Surrogate-model predictions

{"compound": "HfO2", "space_group": "Pca21", "system": "interstitial cobalt diffusion, polar orthorhombic, charge +1", "method": "surrogate r2SCAN", "migration enthalpy [eV]": 1.97}